Machine-learning estimates, not calculations

| formula | functional | remark | work of separation [J/m²] |
|---|---|---|---|
| MgH2(100) [P42/mnm]/CdTe(100) [F-43m] | estimated r²SCAN+rVV10 | - | 0.5 |
| Ni(111) coating on wurtzite-structured ZnO(11−20) | estimated r²SCAN+rVV10 | this method failed a lab check: a work of adhesion's change between two substrates | 1.78 |
| NiSi(111) [Pnma]/TiW(110) [Fd-3m] [bcc (110)] | estimated r²SCAN+rVV10 | - | 4.38 |
| Ba2BiSbO6(10-14) [R-3]/AlInAs2(100) [P-4m2] [zincblende (110)] | estimated r²SCAN+rVV10 | - | 1.65 |
| Pd4Se(001) [P-421c]/SrTl(110) [Pm-3m] | estimated r²SCAN+rVV10 | - | 2.7 |
| Co(0001) on Ta3N5(110) (pseudobrookite structure) | estimated r²SCAN+rVV10 | this method failed its lab check | 2.23 |
| PtGe2(110) [Pnnm]/YZn(111) [Pm-3m] | estimated r²SCAN+rVV10 | - | 3.07 |
| MoN(10-11) [P63mc]/InF3(01-12) [R-3c] | estimated r²SCAN+rVV10 | this method failed a lab check: work of separation | 1.83 |
| Sr(111) coating on Ru-terminated caesium chloride-structured RuSi(111) | estimated r²SCAN+rVV10 | this method has passed no lab check, and failed one on pairs that react | 2.51 |
| CaMoO4(001) [I41/a]/MgSiN2(010) [Pna21] | estimated r²SCAN+rVV10 | - | 1.9 |
| Pd(111) [Fm-3m]/Fe3Al2Si4(021) [Cmcm] | estimated r²SCAN+rVV10 | - | 4.48 |
| Pm-3n Nb3Ge(100) on P2/c ScNbO4(110) | estimated r²SCAN+rVV10 | this method failed a lab check: work of separation | 2.38 |
| CuAu(001) [P4/mmm]/Cu2CdGeTe4(001) [I-42m] | estimated r²SCAN+rVV10 | this method failed a lab check: work of separation | 1.78 |
| BaWO4(001) [I41/a]/KZnF3(100) [Pm-3m] | estimated r²SCAN+rVV10 | - | 0.95 |
| Ti(0001) [P63/mmc]/HfO2(011) [Pbca] | estimated r²SCAN+rVV10 | this method failed a lab check: work of separation | 2.71 |
| P63/mmc ZrNi3(10-10) on Fm-3m HfC(100) | estimated r²SCAN+rVV10 | - | 3.04 |